At the ML-DFT-r2SCAN level, Ca3In4Rh9Si6Sr (space group Cm) shows an absorptive part of the interband relative permittivity at 5 eV of 6.7.
According to ML-DFT-r2SCAN, the Y-Zr-Ni compound Y5ZrNi6 (space group Immm) has an absorptive part of the interband relative permittivity at 5 eV of 9.
According to ML-DFT-r2SCAN, Ca2ZrSi (space group Amm2) has an absorptive part of the interband relative permittivity at 5 eV of 5.3.
According to ML-DFT-r2SCAN, Ni3RuPt2 (space group C2/m) has an absorptive part of the interband relative permittivity at 5 eV of 5.2.
At the ML-DFT-r2SCAN level, YSr3Ir8 (space group R3m) shows an absorptive part of the interband relative permittivity at 5 eV of 6.1.
According to ML-DFT-r2SCAN, the W-Pd-Ag compound WPd5Ag2 (space group I4/mmm) has an absorptive part of the interband relative permittivity at 5 eV of 5.6.
According to ML-DFT-r2SCAN, the Sr-V-Cu-Au compound Sr6V3Cu4Au3 (space group Cmcm) has an absorptive part of the interband relative permittivity at 5 eV of 4.2.
According to ML-DFT-r2SCAN, the Sr-Ti-Au compound SrTi3Au5 (space group Imma) has an absorptive part of the interband relative permittivity at 5 eV of 7.8.
According to ML-DFT-r2SCAN, Ag2C2La2LiTi2 (space group Amm2) has an absorptive part of the interband relative permittivity at 5 eV of 6.7.
At the ML-DFT-r2SCAN level, Hf3Ti7Ni3Sb3 (hafnium titanium nickel antimonide) (space group P-62m) shows an absorptive part of the interband relative permittivity at 5 eV of 9.
According to ML-DFT-r2SCAN, the Mg-Au-Ir-In compound Mg2Au4IrIn (space group R-3m) has an absorptive part of the interband relative permittivity at 5 eV of 5.2.
According to ML-DFT-r2SCAN, the Y-Pd-Pt compound Y5Pd2Pt (space group I4/mcm) has an absorptive part of the interband relative permittivity at 5 eV of 6.8.